Likewise, ScY₃Si₂ possesses an ML-estimated lattice thermal conductivity of 3.70 W/(m K). Working with CoSi₀.₉₆Ge₀.₀₄? Remember its ML-estimated lattice thermal conductivity is 7.7 W/(m K). Recall that the ML-estimated lattice thermal conductivity κ_L of Yb₀.₉₄Fe₄Sb₈.₄₄₉As₃.₆₂₁ is 1.50 W m⁻¹ K⁻¹.